Machine-learning estimates, not calculations

## ZnSe (zinc selenide), As_i migration, 3+ charge state
ML-r2SCAN meta-GGA results
migration barrier: 1.03 eV

## Si (silicon), Zn_i migration, 1+ charge state
ML-r2SCAN meta-GGA results
migration barrier: 0.38 eV

## Sc2O3 in Ia-3, F migration by the interstitial mechanism, bixbyite, charge -1
estimated HSE06 hybrid DFT results
migration barrier: 1.52 eV

## 3C-silicon carbide, Ti_i migration, 3+ charge state
ML-estimated HSE06 hybrid DFT results
migration barrier: 2.76 eV

## ZnO in P63mc, Br migration by the interstitial mechanism, wurtzite, charge +3
ML-r2SCAN meta-GGA results
migration barrier: 0.96 eV

## GaP (gallium phosphide), Hf_i migration, 4+ charge state
surrogate r2SCAN meta-GGA results
migration barrier: 2.36 eV

## monoclinic hafnium oxide, N_i migration, 1+ charge state
ML-HSE06 hybrid DFT results
migration barrier: 2.57 eV

## GaSb in F-43m, Hf migration by the interstitial mechanism, zinc-blende, charge +2
ML-r2SCAN meta-GGA results
migration barrier: 1.6 eV

## rutile tin dioxide, I_i migration, 3+ charge state
ML-estimated r2SCAN meta-GGA results
migration barrier: 1.28 eV

## GeO2 in P3121, P migration by the interstitial mechanism, α-quartz, charge +1
estimated HSE06 hybrid DFT results
migration barrier: 1.35 eV

## InP (indium phosphide), Au_i migration, 1- charge state
ML-predicted r2SCAN meta-GGA results
migration barrier: 0.71 eV

## anatase titanium dioxide, Au_i migration, 1- charge state
surrogate r2SCAN meta-GGA results
migration barrier: 0.95 eV